crystal	space group	case	functional	remark	result
Be$_3$Sr on top of a-HfO$_2$	-	-	ML-r²SCAN	a learned potential made the glass	unrelaxed W$_{ad}$ 2.57 J/m²
monoclinic RbKZrS$_3$	C2/c	-	ML-r2SCAN+rVV10	-	estimated band gap 2.31 eV
CeNiAl	P-62m	Ni and Ce on each other's sites, charge: 0	ML-r²SCAN	-	total energy change on exchanging the positions of two nearby atoms 3.15 eV
orthorhombic Hf$_4$InFe$_3$Pd$_3$Pt$_4$	Cmmm	neutral vacancy on the Hf sublattice (V$_\text{Hf}$), Hf-rich	ML-r²SCAN	-	E$_f$ 3.12 eV
trigonal Zr$_2$RuAgSn$_2$	P3m1	-	ML-r2SCAN+rVV10	-	elastic shear modulus 45.8 GPa
Np(ClO4)F	Imm2	-	ML-r2SCAN and HSE06	-	static dielectric constant 9.1
orthorhombic CdBeS$_2$	Pmc2$_1$	(100) face	ML-r²SCAN	-	valence band maximum below the vacuum level 6.41 eV
orthorhombic FeAl$_3$Si$_2$(100)/trigonal GeO$_2$(10-11) contact	-	-	ML-r2SCAN+rVV10 with HSE06 band edges	this method failed a lab check	electron Schottky barrier 0.33 eV
tetragonal Ag$_2$Te$_3$Pt$_2$Se	I-42m	-	ML-HSE06	-	estimated band gap 0.00 eV
Ba4Zn2Si3O13	P21	-	ML-HSE06	-	electronic part of the relative permittivity (ε$_{el}$) 2.92
triclinic MgScCdInCu$_2$Se$_6$	P-1	-	ML-DD-RSH-CAM with spin-orbit coupling	-	estimated band gap 1.67 eV
brownmillerite C4AF	-	Ca diffusing interstitially, ion charge: 2, path: the easiest	ML-HSE06 on a learned potential's paths	-	activation energy for migration 0.30 eV